Rough figures, taken from calculations and perturbed at random

alpha-Al2O3, nearest-neighbor pair of substitutional F on the O sublattice and a C_Al substitution | approximate HSE06 (remark: C_Al–F_O can rearrange into a lower defect) | E_B (neutral): 4.04 eV
monoclinic HfO2, Sn_Hf substitutional defect with a single La atom replacing Hf as its nearest neighbour | approximate HSE06 | binding energy for E_F pinned at the conduction band's bottom: 0.27 eV
wurtzite GaN in P63mc, Ca on Ga's site next to interstitial F | approximate HSE06 (remark: Ca_Ga–F_i can rearrange into a lower defect; F_i can rearrange into a lower defect) | association energy for Ca_Ga(-1) + F_i(0) → Ca_Ga–F_i(-1): 0.98 eV
diamond cubic Si in Fd-3m, first-neighbour pair formed by a single In atom replacing Si and the N-on-Si substitution | approximate HSE06 | binding energy for all-neutral constituents: 2.67 eV
bixbyite In2O3, Al on In's site next to Mo on In's site | approximate HSE06 | fixed-charge binding energy for Al_In(0) + Mo_In(+1) → Al_In–Mo_In(+1): -0.07 eV
monoclinic ZrO2, Mg_Zr-Mg_Zr pair | approximate HSE06 | binding energy for Mg_Zr(-2) + Mg_Zr(0) → Mg_Zr–Mg_Zr(-2): 0.77 eV
α-quartz SiO2, substitutional N on the O sublattice next to a vacancy on the O site | approximate HSE06 (remark: N_O–v_O(+1) has rearranged away from the named sites) | fixed-charge binding energy for N_O(0) + v_O(+1) → N_O–v_O(+1): 3.8 eV
4H-SiC, first-neighbour pair formed by substitutional Cl on the C site and the C_Si substitutional defect | approximate HSE06 (remark: C_Si–Cl_C can rearrange into a lower defect) | binding energy (positive if they attract) (C_Si(0) + Cl_C(+2) → C_Si–Cl_C(+2)): 2.71 eV
2H-MoS2, substitutional F on the S sublattice paired with F at a S site | approximate HSE06 | complex binding energy, F_S(0) + F_S(0) → F_S–F_S(0): 0.33 eV
HfZrO4 in Pc, nearest-neighbor pair of a hydrogen atom at an interstitial site and a La_Hf substitution, an ordered alloy | approximate HSE06 | fixed-charge binding energy for La_Hf(-1) + H_i(+1) → La_Hf–H_i(0): -0.29 eV
β-Si3N4, C on the Si site paired with P substituting for Si | approximate HSE06 | reaction energy gain for C_Si(-1) + P_Si(+1) → C_Si–P_Si(0): 1.75 eV
crystalline InGaZnO4, with Ga and Zn ordered in rows, nearest-neighbour configuration of a vacancy left by a missing O atom and the Al-on-Zn substitution | approximate HSE06 | fixed-charge binding energy for Al_Zn(+1) + v_O(+2) → Al_Zn–v_O(+3): -0.67 eV